Properties predicted by machine learning for known or invented materials (not calculations)

With ML-r²SCAN+rVV10, we obtain for LaBi3Se6 (space group P21/m) a hole eff. mass of 1.12 mₑ.
With ML-r²SCAN, we obtain for the (100) surface of KNa5AlAs3 (space group P-1) a surface energy γ of 0.33 J/m2.